Machine-learning estimates for possibly hypothetical materials (not calculations):

compound & space group & system & theory & remark & result \\
\hline
BaCaPb$_4$Se$_6$ & Pm, no. 6 & - & ML-HSE & - & predicted band gap 1.6 eV \\
CS$_3$Sc$_6$ & P2$_1$/c, no. 14 & (100) surface plane & ML-r²SCAN & - & surface energy 1.0 J/m2 \\
CsLiMg$_2$O$_3$ & Ama2, no. 40 & diffusion of interstitial Mg, ion charge: 2, path: the easiest & ML-r²SCAN on a learned potential's paths & - & migration barrier 0.9 eV \\
Fm$\bar{3}$m Al(111) grown on P$\bar{3}$m1 TiS$_2$(0001) & - & - & ML-r²SCAN+rVV10 & this method failed a lab check & work of separation 0.9 J/m² \\
Ca4Mg2In15Ge13P & C2/m & - & ML-r²SCAN & - & shear modulus 27 GPa \\
As$_{10}$La$_7$Se$_{83}$ glass & - & - & ML-r²SCAN+rVV10 & a learned potential made the glass & density 4.5 g/cm³ \\
F$_5$RhZn & C2/c, no. 15 & (110) surface plane, from the bulk band edges & ML-HSE & - & ionization energy 9.1 eV \\
ZrAl3Ir6Pd & R3 & - & ML-r²SCAN & - & predicted band gap 0.0 eV \\
Ba$_3$F$_{10}$VZn & Cmce, no. 64 & (211) surface plane, from the bulk band edges & ML-HSE & - & ionization energy 4.2 eV \\
Ta3Fe2Si3 & Cmcm & (010) surface & ML-RPBE & - & adsorption energy of S by RPBE -2.2 eV \\
YAgAs2 & P4/nmm & (102) surface & an ML model of the study of adsorption in HSE06 (starting from r²SCAN's structures) & - & adsorption energy of H2O by HSE06 -0.9 eV \\
AlN$_6$P$_3$ & P3m1, no. 156 & - & ML-HSE & - & predicted band gap 4.6 eV \\
CaCl$_2$O$_5$Sr & P2$_1$2$_1$2$_1$, no. 19 & - & ML-HSE & - & predicted band gap 5.7 eV \\
Co3Ni & P21/m & - & ML-r²SCAN & - & predicted band gap 0.0 eV \\
AuBaGa$_3$Pd$_2$Y & P$\bar{6}$m2, no. 187 & - & ML-r²SCAN & - & bulk modulus 75 GPa \\
Be$_2$F$_8$RbY & C2/m, no. 12 & - & ML-r²SCAN & - & bulk modulus 31 GPa \\
Cl$_5$Fr$_4$Tl & I4, no. 79 & - & ML-r²SCAN+rVV10 & - & energy of formation -2.0 eV/atom \\
K2GaF5 & P4/mmm & (101) surface & ML-r²SCAN & - & surface energy 0.3 J/m2 \\
IrZn$_3$ & Pm$\bar{3}$m, no. 221 & (221) surface plane & ML-r²SCAN & - & work function 4.4 eV \\
Au$_3$Cr$_3$IrMgPd$_{14}$ & Cmmm, no. 65 & - & ML-r²SCAN & - & plasma frequency 3.2 eV \\
Pnma SrV2O6(100) on Pna21 BeSiN2(010) & - & - & ML-r²SCAN+rVV10 & this method failed a lab check & work of separation 0.7 J/m² \\
I4/mmm MoSi2(001) on C2/c Bi2Se3O10(100) & - & - & ML-r²SCAN+rVV10 with HSE06 band edges & this method failed a lab check & electron barrier 1.4 eV \\
amorphous Hf63Nb25Co9Zr3 oxide & - & - & ML-r²SCAN & a learned potential made the glass & static dielectric constant 20 \\
H$_9$N$_9$OZn$_2$ & P$\bar{1}$, no. 2 & - & ML-r²SCAN+rVV10 & - & mean electron mass 2.6 m_e \\
MgSe$_4$Sn$_2$Sr & P2/m, no. 10 & - & ML-r²SCAN+rVV10 & - & mean electron mass 0.25 m_e \\
HfLi$_4$Ni$_3$O$_{11}$Ru & C2, no. 5 & - & ML-r²SCAN+U+rVV10 & - & bulk modulus 126 GPa \\
In$_{14}$Se$_{71}$Sn$_{15}$ glass & - & - & ML-r²SCAN+rVV10 & a learned potential made the glass & Young's modulus 24 GPa \\
Ag$_8$Ca$_3$ & Im$\bar{3}$m, no. 229 & - & ML-r²SCAN & - & predicted band gap 0.0 eV \\
Ag$_4$GeMgRh$_2$S$_4$Se$_4$ & P$\bar{1}$, no. 2 & - & ML-r²SCAN+rVV10 & - & bulk modulus 71 GPa \\
Al$_x$Ga$_{1-x}$As (x = 0.375)/GaAs$_{1-x}$P$_x$ (x = 0.375) heterojunction on MgSe(001) & - & - & ML-HSE06+SOC & this method failed a lab check & electron barrier from the first layer into the second -0.1 eV \\
Al$_2$BC$_2$Ga$_2$Sn$_6$ & P$\bar{1}$, no. 2 & - & ML-r²SCAN, quasi-harmonic to first order & - & mean linear thermal expansion at 300 K by r2SCAN 8 10⁻⁶/K \\
SrSiO$_3$ (strontium metasilicate) & P2$_1$/c, no. 14 & diffusion of interstitial Si, ion charge: 1, path: the easiest & ML-HSE06 on a learned potential's paths & - & migration barrier 1.2 eV \\